Learned estimates of DFT results (not first-principles results)

With ML-r2SCAN+rVV10, we obtain for ordered GeSbSe₁.₅S₁.₅ (space group P4̄2m, no. 111) a m_h* of 0.69 m_e.